compound & theory & dens. [g/cc] \\
\hline
amorphous 75SiO2·25MgO & an ML model of a learned potential & 2.34 \\
a-Ge14Sb19Se67 & an ML model of a learned potential & 4.60 \\
a-Ge28S72 & an ML model of a learned potential & 2.30 \\
amorphous Al67Si28La5 oxide & an ML model of a learned potential & 2.93 \\
amorphous 65SiO2·18.5Ta2O5·8.9Al2O3·7.6TiO2 & an ML model of a learned potential & 3.68 \\
a-Ga15Ge25Se60 & an ML model of a learned potential & 4.50 \\
a-Ge25As4Se61S10 & an ML model of a learned potential & 3.72 \\
SiYAlON glass (19.4 at.% Si, 17.8 at.% Y, 3.2 at.% Al, 37.5 at.% O and 22 at.% N) & an ML model of a learned potential & 4.01 \\
amorphous Sb16Ta14S70 & an ML model of a learned potential & 3.89 \\
amorphous 48.5SiO2·39.2MgO·9.3TiO2·3.1Ta2O5 & an ML model of a learned potential & 3.05 \\
amorphous Al47Ta28Si25 oxide & an ML model of a learned potential & 4.11 \\
amorphous Si89Y11 oxynitride with 29% N & an ML model of a learned potential & 2.83 \\